Throughout this document, values are a machine-learned model's estimates of what the named functional would produce, not calculations or measurements. Some random noise has been added.

Within ML-predicted r2SCAN, the dopant segregation energy (best interface site relative to the semiconductor interior, negative if the interface is preferred) for an interstitial Zn atom at the interface that Si(110) forms with YGe (remark: an idealized interface) comes to -1.80 eV.
With the ML-predicted r2SCAN functional, the dopant segregation energy for a single Ag interstitial located at the Si(001)/PtIn2 boundary (remark: an idealized interface) works out to -2.27 eV.
System: substitutional Sb located at the Ge(001)/Zr2Si (relaxed from COD 2310931) boundary (remark: an idealized interface); functional: ML-predicted r2SCAN; best-site segregation energy: about -1.1 eV.
For one S atom in an interstitial position at the Gd3Si5/SiGe(110) interface (remark: an idealized interface), we find the ML-predicted r2SCAN bulk-to-interface transfer energy (dopant energy at the best interface site minus that in the semiconductor) to be -4.48 eV.
Evaluating the segregation energy per atom (most stable interface position minus a position inside the semiconductor) for the PdSi/Ge(111) heterointerface hosting an extra C atom between lattice sites (remark: an idealized interface) with ML-predicted r2SCAN gives -2.08 eV.
The predicted segregation energy (energy change on moving the dopant from inside the semiconductor to its most stable interface site) for a substitutional In atom at the interface of BaGe (relaxed from COD 2311050) on Si(001) (remark: an idealized interface), using ML-predicted r2SCAN, is -1.7 eV.
The bulk-to-interface segregation energy that ML-predicted r2SCAN assigns to Ru at an interstitial site where NiSi meets Ge(111) (remark: an idealized interface) is -2.3 eV.
The ML-predicted r2SCAN number for the segregation energy (minimum dopant energy over interface sites minus its energy within the semiconductor) of Be at a site normally held by Si placed at the Mo3Ge (A15)-on-Si(110) interface (remark: an idealized interface) is -1.5 eV.
Based on ML-predicted r2SCAN, the segregation energy for the Zn-on-Si substitution at the plane of contact between Mo3Ge (A15) and SiGe(110) (remark: an idealized interface) is estimated at -1.24 eV.
According to ML-predicted r2SCAN, the segregation energy (best interface site versus semiconductor bulk, negative values favour pile-up) for interstitial Mo at the buried interface of YSi-covered SiGe(001) (remark: an idealized interface) equals -2.81 eV.
The bulk-to-interface transfer energy (dopant energy at the best interface site minus that in the semiconductor) that ML-predicted r2SCAN assigns to one As atom in place of a host Si atom at the interface of Ca (fcc) on SiGe(001) (remark: an idealized interface) is about -0.6 eV.
We report the ML-predicted r2SCAN bulk-to-interface transfer energy (dopant energy at the best interface site minus that in the semiconductor) for an interstitial Zn atom at the interface of amorphous SiO1.22N0.52 on Si(001) (remark: an idealized interface; a learned potential made the glass) as about -0.7 eV.
For the Sb (arsenic type)/Si(111) interface with an interstitial O atom (remark: an idealized interface), ML-predicted r2SCAN gives the segregation energy (final minus initial energy as the dopant leaves the semiconductor interior for the best interface site) as about -0.3 eV.
For the VH2/Si(001) interface with the Cl_i defect (remark: an idealized interface), we find the ML-predicted r2SCAN interfacial segregation energy to be -4.48 eV.
